Learned estimates of DFT results:

According to ML-r2SCAN, orthorhombic Hf$_5$MgAl$_4$N [Pmmm, No. 47] has a modulus of rigidity of 84 GPa.

At the ML-PBEsol level, cubic YN [Fm$\bar{3}$m, No. 225] shows a modulus of rigidity of 128 GPa.

According to ML-r2SCAN, Zr2RhAl3 [R-3m] has a modulus of rigidity of 91 GPa.

According to ML-r2SCAN+rVV10, monoclinic IrS$_3$ [P2$_1$/c, No. 14] has a modulus of rigidity of 69 GPa.

According to ML-r2SCAN+rVV10, the potassium lithium uranium telluride K2Li2UTe4 [C2/m] has a modulus of rigidity of 13.6 GPa.

At the ML-r2SCAN level, monoclinic Ag$_{16}$Hg$_8$Ge$_7$Se$_{30}$ [C2/c, No. 15] shows a modulus of rigidity of 12.8 GPa.

According to ML-r2SCAN, BaCa2P2 [P-3m1] has a modulus of rigidity of 24.8 GPa.

According to ML-r2SCAN+rVV10, tetragonal CaHgSi$_2$S$_6$ [I4/mcm, No. 140] has a modulus of rigidity of 17.7 GPa.